Surrogate-model predictions

| Compound | Theory | Remark | Work of separation [J/m²] |
|---|---|---|---|
| P-62m Pd2Ge(10-10) on Fm-3m Rb2O(110) | estimated r²SCAN+rVV10 | this method failed a lab check: work of separation | 1.34 |
| Ni(100) on cubic GaN(100) | estimated r²SCAN+rVV10 | this method failed a lab check: work of separation | 4.36 |
| YPd$_3$(111) on Si(111) | estimated r²SCAN+rVV10 | this method failed a lab check: work of separation | 3.02 |
| Ni$_3$Se$_2$(10$\bar{1}$1) on TiC(100) | estimated r²SCAN+rVV10 | - | 1.62 |
| Fm-3m Be2C(111) on P-62m CaAgP(10-10) | estimated r²SCAN+rVV10 | - | 1.13 |
| Pnma Ca3SiO(100) on C2/m MgV2O6(001) | estimated r²SCAN+rVV10 | - | 1.91 |
| tetragonal MoO$_2$(100) on Si$_2$N$_2$O(110) | estimated r²SCAN+rVV10 | this method failed a lab check: work of separation | 2.92 |
| HgF$_2$(111) on Si(111) | estimated r²SCAN+rVV10 | - | 2.85 |
| Fm-3m Pt(100) on Cmcm ZrSi2(021) | estimated r²SCAN+rVV10 | - | 4.9 |
| Pm-3m SrTl(111) on Fm-3m Co2FeAl(100) | estimated r²SCAN+rVV10 | - | 2.33 |
| Er(0001) on Mo$_2$C(111) | estimated r²SCAN+rVV10 | - | 3.84 |
| LiBr(100) on NdScO$_3$(100) | estimated r²SCAN+rVV10 | - | 0.67 |
| Ir(110) on AgGaS$_2$(110) | estimated r²SCAN+rVV10 | this method failed a lab check: work of separation | 2.38 |
| P63/mmc Ti2GaN(10-10) on Pm-3m BaZrO3(110) | estimated r²SCAN+rVV10 | this method failed a lab check: work of separation | 1.22 |
| YB$_{12}$(110) on ZnGeP$_2$(110) | estimated r²SCAN+rVV10 | this method failed a lab check: work of separation | 2.43 |
| Li(111) on ε-GaSe(0001) | estimated r²SCAN+rVV10 | this method failed a lab check: work of separation | 0.63 |